Estimated by a model fitted to DFT

We ran ML-HSE06 on Hf replacing a W atom paired with P substituting for W in 2H-WSe2 (P63/mmc) (remark: shallow levels aren't counted) and found that its transition level for -1/-2 relative to the VBM is 1 eV. We ran estimated HSE06 on W occupying one Ga site adjacent to substitutional Sn on the Ga site in wurtzite GaN (remark: shallow levels aren't counted) and found that its transition level above valence band (+4/+3) is 0.71 eV. When the N_O-Co_i complex in HfO2 (Pca21) is calculated with ML-predicted HSE06 (remark: shallow levels aren't counted), the ε(+1/0) referenced to the valence band edge is 3.16 eV. When an extra Be atom between lattice sites paired with the Cd-on-Si substitution at nearest-neighbour distance in β-Si3N4 (P63/m) is calculated with ML-estimated HSE06 (remark: shallow levels aren't counted), the ε(+1/0) referenced to the valence band edge is 0.46 eV. We ran surrogate HSE06 on B on Si's site next to interstitial N in 4H-SiC (P63mc) (remark: shallow levels aren't counted) and found that its ε(-1/-2) referenced to the valence band edge is 2.83 eV. When Re at a site normally held by Zr with Mg at a site normally held by Si as its nearest neighbour in zircon, ZrSiO4 is calculated with ML-estimated HSE06 (remark: shallow levels aren't counted), the transition level above valence band (+1/0) is 2.77 eV.